Approximate values: calculated results with some random noise added.

The short answer is that the approximate r2SCAN highest TS energy among impurity hops for vanadium migration by the vacancy mechanism in Pt (Fm-3m, fcc, on Pt's site, paired with a vacancy of Pt) (remark: In r2SCAN the guest polarises the host, so that the supercell has 14 Bohr magnetons at the lowest form, and 4 at the saddle) is about 1.58 eV.
According to approximate r²SCAN+rVV10 with HSE06 band edges, the CBO (MoTe₂ − PtSeTe) for MoTe2 on PtSeTe equals -0.23 eV.
Note on the β-Ga₁.₅Al₀.₅O₃–β-Ga₀.₅Al₁.₅O₃ heterointerface on β-Al₀.₅Ga₁.₅O₃(010) (remark: this method failed a lab check: barrier for holes): VBO (β-Al₀.₅Ga₁.₅O₃ − β-Al₁.₅Ga₀.₅O₃) with approximate dielectric-dependent hybrid with spin–orbit coupling is about 0.21 eV.
The entry for B incorporated on Ge or Si sites at the boundary between the Si₀.₅Ge₀.₅ layer and the underlying Si(110) (1.19×10¹⁴ per cm²) (remark: the alloy is an ordered stand-in) records the approximate r2SCAN E(solute at interface) − E(solute in bulk Si₀.₅Ge₀.₅) as 0.1 eV.
Property: lowest energy found relative to the nearest-neighbour configuration for defects 4.47 Å apart in charge state -2; system: the (Al_Hf–N_O) defect complex in ferroelectric orthorhombic hafnium dioxide; approximate r2SCAN value: about 0.05 eV.
